Estimated by a model fitted to DFT

Task: estimate the ML-HSE06 result for a complex of Li replacing a Hf atom and interstitial F in monoclinic HfO2 (remark: shallow levels aren't counted).
Answer: E(-2/-4) − E_VBM 2.53 eV

Task: estimate the ML-HSE06 result for a single Na interstitial and an interstitial Ni atom side by side in α-Al2O3 (remark: shallow levels aren't counted).
Answer: energy of the +4/+3 transition above the valence band top 0.39 eV

Q: What does estimated HSE06 give for Ca on Si's site next to F on C's site in 4H-SiC (remark: shallow levels aren't counted)?
A: The transition level above valence band (+1/0) is 1.75 eV.

Task: estimate the ML-HSE06 result for an extra, interstitial Cu atom paired with an extra, interstitial Li atom in α-quartz SiO2 [P3221] (remark: shallow levels aren't counted).
Answer: +3/+2 thermodynamic level (from VBM) 0.89 eV